crystal & functional & remark & Young's modulus (Y) [GPa] \\
\hline
non-crystalline ZrO$_{2}$-Sc$_{2}$O$_{3}$ (molar ratio 91.9:8.1) & ML-r2SCAN+rVV10 & a learned potential made the glass & 141 \\